Machine-learning estimates for materials that may not exist (not simulated directly)

ML-r2SCAN run on Ti2Mn2NiIrSi2 [P-4m2] finished: cell volume per atom = 12.3 Å³/atom
ML-r2SCAN run on YNb3TlAs2Au [P4/nmm] finished: energy of the lowest plasmon mode = 16.2 eV
ML-r²SCAN+rVV10 run on CoGaSn2Te [P4/mmm] finished: localized surface plasmon resonance quality factor −ε1/ε2 at 633 nm = 0.00
ML-HSE06+SOC run on InxAl1−xAs (x = 0.875)–In0.125Al0.875As0.25P0.75 heterointerface on a (001) InP substrate finished: predicted energy gap of In0.125Al0.875As0.25P0.75 = 1.57 eV
ML-r2SCAN run on ThCa [Pm-3m] finished: lattice vibrational free energy at 298 K = -64 meV/atom
ML-r²SCAN+rVV10 run on NaTcO2F4 [P-42_1m] finished: electron eff. mass (ab plane) = 20.6 m₀
ML-r²SCAN+U run on Be14ZnCoO16 [P4/mmm] finished: Debye temperature from the first moment of the phonon density of states = 1110 K
ML-r2SCAN run on La3Sc5O12 [Ia-3d] finished: predicted band gap volume deformation potential = -0.02 eV
ML-PBEsol run on Sc6Nb3Ge6S2Br [P-3m1] finished: modulus of elasticity in tension = 143 GPa
ML-r²SCAN+rVV10 run on Mo6In2NF [Fm-3m] finished: spin polarization of the current = -1 %
ML-r2SCAN run on CsYTe2O8 [P2/c] finished: ΔE to next CB = 0.91 eV
ML-r²SCAN+rVV10 with HSE06 band edges run on ZnCl2(010) covered by TiAl(110) (remark: this method failed a lab check) finished: Schottky barrier to the valence band = 4.08 eV